According to ML-RPBE, the (001) surface of BaZnTl2O5 (C2) has a H adsorption energy (RPBE) of -1.09 eV.
At the ML-r2SCAN level, InHfAsO₆ (P4₂nm) shows a hole effective mass of 1.86 m₀.
At the ML-r²SCAN+rVV10 level, a-Si-B-Mg-Al-O-N (cation ratio Si:B:Mg:Al = 52:19:15:14, N/(N+O) = 0.48) (remark: a learned potential made the glass) shows a formation energy per atom of -1.98 eV/atom.
According to ML-r²SCAN with HSE06 band edges, the RhPb₂/H-terminated diamond (100) metal-semiconductor junction (remark: this method failed a lab check) has an electron injection barrier of 4.91 eV.
According to ML-r2SCAN, K4Hf2AsP3O16 (Pnma) has a predicted Eg of 5.00 eV.
According to ML-HSE06, BaErTl5Se9 (P-1) (remark: 4f levels left out) has a predicted Eg of 0.80 eV.
At the ML-HSE06 level, Fe on Al's site in Al2O3 (Pbcn) (remark: further charges may be stable) shows an E(+1/0) - E_VBM of 1.06 eV.
According to ML-r2SCAN, Ru/Au site exchange in Au₂RuSn (P4/mmm) (charge: 0) has an antisite pair formation energy (nearby sites) of 0.55 eV.
At the ML-r²SCAN+rVV10 with HSE06 band edges level, Bi (0001) on LaScO₃ (100) shows an electron injection barrier of 2.97 eV.
At the ML-r2SCAN level, IrV deposited on amorphous Al₂O₃, interfacial oxygen 4.5 nm⁻² (remark: a learned potential made the glass; this method failed a lab check) shows an effective work function of 4.90 eV.
At the ML-HSE06 with spin–orbit coupling level, Al0.8125Ga0.1875Sb/Al0.0625Ga0.9375As0.75Sb0.25 on InP(110) (remark: this method failed a lab check) shows a conduction band offset Ec(Al₀.₀₆₂₅Ga₀.₉₃₇₅As₀.₇₅Sb₀.₂₅) − Ec(Al₀.₈₁₂₅Ga₀.₁₈₇₅Sb) of -0.46 eV.
At the ML-r²SCAN+rVV10 with HSE06 band edges level, a PtSn (10-11) [P6₃/mmc] contact on ScAlN₂ (110) [Pmc2₁] [wurtzite (10-10)] (remark: this method failed a lab check) shows an electron injection barrier of 2.27 eV.
According to ML-r2SCAN, Rh/Ge site exchange in LaRh₄GeP₂ (P4/nmm) (charge: 0) has an antisite pair formation energy (nearby sites) of 2.63 eV.
At the ML-r2SCAN level, La7GaSSi7O28 (P1) shows a predicted Eg of 4.03 eV.
According to ML-r²SCAN with HSE06 band edges, Sr on the Ca site (SrCa) in CaSrSi₂O₆ (C2/c) (Δμ at the growth limit of lowest defect ΔHf) (remark: further charges may be stable) has a ΔHf (EF = E_VBM + Eg/2) of 0.06 eV.
At the ML-r²SCAN+rVV10 level, Na₂Cu(SeO₃)₂ (C2/m) shows an enthalpy of formation of -1.24 eV/atom.
According to ML-r²SCAN with HSE06 band edges, interstitial F (Fᵢ) in LaB₂O₄F (P3₂) (remark: further charges may be stable) has an acceptor ionization energy (0/-1) of 1.71 eV.
At the ML-r2SCAN level, K7Al11Pt2O27 (P3121) shows a predicted Eg of 1.50 eV.
At the ML-r²SCAN+rVV10 level, the (001) face of SbAs₃Se₆ (P2₁/m) (from the bulk band edges) shows an ionisation energy of 5.08 eV.
According to ML-r²SCAN with HSE06 band edges, S on F's site in IrF3 (R-3c) (in the growth that favours it most) (remark: further charges may be stable) has a ΔHf (EF = E_VBM + Eg/2) of 1.14 eV.
At the ML-r2SCAN level, the (131) surface of NaZn2Ag4 (Cmmm) shows a workfunction of 3.88 eV.
At the ML-r2SCAN level, a neutral C monovacancy (VC) in Zr₃TaC₄ (Pm-3m) (under carbon-rich conditions) shows a ΔEf of 0.77 eV.
At the ML-r²SCAN+rVV10 level, B₁₂H₂₄MgO₂ (P-1) shows a CBM effective mass of 4.2 m₀.
At the ML-r2SCAN level, AuRu deposited on amorphous Al₂O₃ (remark: a learned potential made the glass; this method failed a lab check) shows an effective work function of 4.83 eV.